Rough figures, taken from calculations and perturbed at random

w-AlN, calcium in place of one aluminum atom paired with magnesium on the aluminum site
functional: approximate HSE06
Fermi-level-dependent binding energy at the valence band's top: 0.78 eV

monoclinic HfO2, single O vacancy paired with the S-on-O substitution at nearest-neighbour distance
functional: approximate HSE06
remark: S_O–v_O(+6) is lower with its parts further apart; S_O–v_O(+6) has rearranged away from the named sites; S_O–v_O(+6) may not be converged; the host may rearrange around S_O–v_O(+6); a level of S_O–v_O may be missing
transition level below conduction band (+6/+4): 4.83 eV

La2O3, As(i) [-1], hexagonal
functional: approximate HSE06
remark: The lowest form's or the saddle's largest moves, in the smaller cell and then in HSE06, add up to over 0.8 Å, so HSE06's value is less sure
migration barrier (within the (0 0 1) plane): 1.1 eV

SiGe in F-43m, Co migration by the interstitial mechanism, ordered zinc-blende, charge +1, unpaired electrons: 2
functional: approximate r2SCAN
hopping barrier for long-range diffusion (in all three dimensions): 0.94 eV